# Values estimated by a neural network for real and hypothetical materials

With ML-DFT-r2SCAN, we obtain for Ti6IrTe2 [P-62m] an elastic stiffness C13 of 91 GPa. Calculations on ordered TiPdAuIn0.5Al0.5 [P-4m2] with ML-DFT-r2SCAN yield an elastic stiffness C13 of 149 GPa. With ML-DFT-r2SCAN, we obtain for Sc3AuAl5 [P-62m] an elastic stiffness C13 of 65 GPa. Calculations on Ba3Sc2CuCl2O7 [I4/mmm] with ML-r2SCAN+U yield an elastic stiffness C13 of 47 GPa. With ML-DFT-r2SCAN, we obtain for Mn3Mg4Rh [Fmmm] an elastic stiffness C13 of 46 GPa. Calculations on Ta3Ti3AlSi [P4/mmm] with ML-DFT-r2SCAN yield an elastic stiffness C13 of 132 GPa. With ML-DFT-r2SCAN, we obtain for Ca3LaSc2Rh6 [P-6] an elastic stiffness C13 of 67 GPa. Calculations on La2Mg4IrAu [Amm2] with ML-DFT-r2SCAN yield an elastic stiffness C13 of 36 GPa.